These notes report only estimates from a machine-learned model of what the named methods would give, not calculations or measurements. Some random noise has been added.

What does surrogate HSE06 give for the binding energy (positive if they attract) (between neutral defects) of Fᵢ-Ba_Si in Si-I? 1.8 eV.
Within the surrogate r²SCAN+rVV10 approximation, the relaxed film-substrate work of separation for the TiN(001)-on-WSi₂(001) interface carrying 4.9 atoms of N per square nanometre (remark: this method has passed no lab check, and failed one on pairs that react) takes the value about 2.1 J m⁻².
Property: binding energy E_b (energy released on pairing) for neutral defects; system: C on O's site next to Pt on Ce's site in ceria (CeO2) (Fm-3m); surrogate HSE06 value: 3.8 eV.
For a system consisting of a cluster of one Be and two Te substituted next to a vacancy in α-germanium (remark: all defects neutral), the surrogate HSE06 overall binding energy is about 5.3 eV.
This section concerns the Ni_Ge-Ta_i complex in zinc-blende SiGe (an ordered alloy), whose binding energy (positive if they attract) (between neutral defects) in surrogate HSE06 is about 2.3 eV.
The surrogate r2SCAN impurity-modified work of separation for the Au(001)/TaC(001) boundary decorated with F at an areal density of 12.6 nm^-2 (remark: not checked against measurements) is 0.4 J m⁻².
[surrogate r2SCAN] The interface segregation energy (lowest-energy interface site minus semiconductor bulk site) for one Be atom in place of a host Si atom at the interface of BaGe on Si(100) (remark: an idealized interface) is about -1.5 eV.
Within surrogate r2SCAN, the interfacial segregation energy for the As-on-Ge substitution at the interface between V₃Ge and Ge(110) (remark: an idealized interface) comes to -1.58 eV.
The short answer is that the surrogate HSE06 binding energy (positive if they attract) (between neutral defects) for the Co_i–Cl_O center in tetragonal strontium titanate (I4/mcm, tetragonal) is 0.2 eV.
Note that the surrogate r2SCAN energy of segregation (dopant at the optimal interface site minus dopant in the semiconductor) for interstitial Ag at the interface of PtIn₂ on Si(100) (remark: an idealized interface) is about -2.2 eV.
At the surrogate HSE06 level, the pair binding energy (> 0 is attractive) for neutral pair from neutral constituents for As on S's site next to interstitial Li in 2H-WS2 (P63/mmc) is 1.5 eV.
Question: For a phosphorus atom occupying an arsenic lattice site neighboring an iron interstitial (P_As–Feᵢ) in cubic BAs, what is the E_bind for neutral pair from neutral constituents (> 0 is attractive) in surrogate HSE06? Answer: 1.02 eV.
For reference, the surrogate r2SCAN bulk-to-interface segregation energy for one S atom in place of a host Si atom at the plane of contact between Ta₅Si₃ and Si(111) (remark: an idealized interface) is -2.68 eV.
Using surrogate HSE06, we find that the binding energy (positive if they attract) (between neutral defects) for an As–H defect pair (AsN–HN) in gallium(III) nitride is about 0.7 eV.
The surrogate r2SCAN value of the best-site segregation energy for interstitial O at the interface between Hf₅Ga₃ and Si(100) (remark: an idealized interface) is -1.2 eV.
